MnWO₄ (space group Cmcm, No. 63) by ML-HSE06 -> estimated energy gap 4.2 eV
In (space group I4/mmm), molybdenum dissolved at low concentration by ML-r2SCAN -> enthalpy of dissolution of the solute from its elemental form 2.1 eV
melt-quenched amorphous IrAgLu (atomic ratio Ir:Ag:Lu = 77:17:6) by ML-r2SCAN (remark: a learned potential made the glass) -> volumetric mass density 15.5 g/cc
glassy GeAsSe (atomic ratio Ge:As:Se = 27:13:60) by ML-r2SCAN+rVV10 (remark: a learned potential made the glass) -> formation energy E$_{f}$ -0.1 eV/atom
Na2ThMoO6 (space group Cmc21) by ML-HSE06 -> estimated energy gap 4.5 eV
SrBeF4 (space group P21/c), (010) surface, from the bulk band edges by ML-HSE06 -> ionization potential (IP) 10.3 eV
melt-quenched amorphous FeTaSiP (atomic ratio Fe:Ta:Si:P = 71:6:6:17) by ML-r2SCAN (remark: a learned potential made the glass; the modulus is about 15% above a fully relaxed glass's) -> E-modulus 154 GPa
ZnEr$_{2}$O$_{4}$ (space group Pnma), Zn–Er antisite pair, charge: 0 by ML-r2SCAN -> swap energy ΔE$_{swap}$ for two nearby atoms 1.6 eV
Ag2Au3In (space group R32) by ML-r2SCAN -> modulus of rigidity (G) 20 GPa
lead zirconate/Ca$_{0.5}$Pb$_{0.5}$Sn$_{0.5}$Ti$_{0.5}$O$_{3}$ interface, pseudomorphic on LaAl$_{0.75}$Ga$_{0.25}$O$_{3}$(001) by an ML model of a dielectric-dependent hybrid + SOC (remark: this method failed a lab check) -> barrier height for holes going from PbZrO$_{3}$ to Ca$_{0.5}$Pb$_{0.5}$Sn$_{0.5}$Ti$_{0.5}$O$_{3}$ -0.1 eV
Si$_{13}$GeC$_{18}$ (space group P$\bar{4}$m2) by ML-HSE06 -> estimated energy gap 2.0 eV
Ca$_{4}$Ga$_{6}$B$_{12}$(B$_{2}$) (space group Cmc2$_{1}$), (131) slab by ML-r2SCAN -> surface energy σ 1.4 J/m²
K(110) on GaPO4(01−12) (berlinite structure) by ML-r2SCAN+rVV10 (remark: this method failed a lab check) -> ideal work of separation (W$_{sep}$) 1.2 J/m²
thallium(0001)/alumina(0001) (corundum type) interface by ML-r2SCAN+rVV10 with HSE06 band edges -> electron Schottky barrier 4.8 eV
BaCo$_{2}$Zr$_{2}$ (space group C2/m) by ML-r2SCAN -> ω$_{p}$ 2.2 eV
Rh2C (space group P-31m), neutral C vacancy, C-rich by ML-r2SCAN -> ΔE$_{f}$ 0.0 eV